{"formula": "LiAlO₂", "sg": "P4̄m2, No. 115", "case": "carriers: holes", "xc": "ML-HSE06 with spin-orbit coupling where it matters, averaged at 300 K, over all directions", "mean hole mass in HSE06 [mₑ]": 2.39}
{"formula": "silver tantalate/KTa₀.₇₅Sb₀.₂₅O₃ heterojunction on YInO₃(001)", "xc": "an ML model of a dielectric-dependent hybrid + spin-orbit coupling", "remark": "this method failed a lab check", "hole barrier from the first layer into the second [eV]": 0.79}
{"formula": "KSb3O6", "sg": "P21", "xc": "ML-HSEsol", "energy of formation [eV per atom]": -1.45}
{"formula": "PrBO₃", "sg": "P6̄2c, No. 190", "xc": "ML-PBE0", "static permittivity": 12.2}
{"formula": "RbMnBi", "sg": "P4/nmm, No. 129", "xc": "ML-r²SCAN+rVV10", "shear modulus [GPa]": 13.2}
{"formula": "BaGeV₂O₈ (131)", "sg": "C2/m, No. 12", "xc": "ML-r2SCAN", "ionization potential [eV]": 7.67}
{"formula": "La₃Rh₂ (101̄1)", "sg": "R3̄c, No. 167", "xc": "ML-r2SCAN", "surface energy [J/m²]": 0.81}
{"formula": "low-pressure Mg₃BN₃", "case": "boron-site tin (Sn_{B})", "xc": "ML-r²SCAN with HSE06 band edges", "remark": "further charges may be stable", "transition level above valence band (0/-1) [eV]": 1.42}
{"formula": "Na3MnAl3O7", "sg": "R-3m", "xc": "ML-r²SCAN+U", "shear modulus [GPa]": 94}
{"formula": "Pt3In on H-terminated diamond(111)", "xc": "ML-r²SCAN with HSE06 band edges", "remark": "this method failed a lab check", "electron barrier [eV]": 4.71}
{"formula": "MgZnO (25% Mg)/In₀.₀₆₂₅Al₀.₆₂₅Ga₀.₃₁₂₅N heterojunction on GaN(0001)", "xc": "ML-HSE06 + spin-orbit coupling", "remark": "this method failed a lab check", "hole barrier from the first layer into the second [eV]": 0.22}
{"formula": "yttrium(0001)/scheelite-structured barium tungstate (001)", "xc": "ML-r²SCAN+rVV10", "remark": "this method failed a lab check", "work of separation [J/m²]": 1.52}
{"formula": "ScZnGe₂", "sg": "Pbcm, No. 57", "xc": "ML-r²SCAN+rVV10", "energy of formation [eV per atom]": -0.43}
{"formula": "Rb₆Se (112̄3)", "sg": "P3̄1c, No. 163", "xc": "ML-r2SCAN", "work function [eV]": 1.97}
{"formula": "Mg2RhIrAl4", "sg": "Amm2", "xc": "ML-r2SCAN", "energy of formation [eV per atom]": -0.64}
{"formula": "GaAsP (12.5% P)/InGaP (31.25% In) heterojunction on GaAs₀.₅₆₂₅Sb₀.₄₃₇₅(110)", "xc": "ML-HSE06 + spin-orbit coupling", "remark": "this method failed a lab check", "electron barrier from the first layer into the second [eV]": 0.23}
{"formula": "film of Zn₃Ni on zirconia", "xc": "ML-r2SCAN", "remark": "a learned potential made the glass", "unrelaxed work of separation [J/m²]": 0.94}
{"formula": "Fe₃Zr(PO₄)₆", "sg": "R3, No. 146", "xc": "ML-r²SCAN+U", "plasma frequency [eV]": 0.46}
{"formula": "Ti₃GeO₈", "sg": "C222, No. 21", "case": "titanium-site nickel (Ni_{Ti})", "xc": "ML-r²SCAN with HSE06 band edges", "remark": "further charges may be stable", "transition level above valence band (0/-1) [eV]": 1.65}
{"formula": "Sm₆Fe₉Ni₁₂Ag₃Ge₂Pt₅", "sg": "P4/nmm, No. 129", "xc": "ML-r2SCAN", "remark": "4f levels left out", "estimated band gap [eV]": 0.00}
{"formula": "purple plague (111)/1L tungsten diselenide", "xc": "ML-r²SCAN+rVV10", "unrelaxed work of separation [J/m²]": 0.49}
{"formula": "hafnium nitride (100)/1L lead iodide", "xc": "ML-r²SCAN+rVV10", "unrelaxed work of separation [J/m²]": 1.74}
{"formula": "TaP₂RuSe₈", "sg": "R3m, No. 160", "xc": "ML-HSE06", "estimated band gap [eV]": 0.06}
{"formula": "In₀.₃₁₂₅Al₀.₆₈₇₅As₀.₃₁₂₅P₀.₆₈₇₅/In₀.₃₁₂₅Al₀.₅Ga₀.₁₈₇₅As₀.₆₂₅P₀.₃₇₅ heterojunction on InP(001)", "xc": "ML-HSE06 + spin-orbit coupling", "remark": "this method failed a lab check", "electron barrier from the first layer into the second [eV]": 0.14}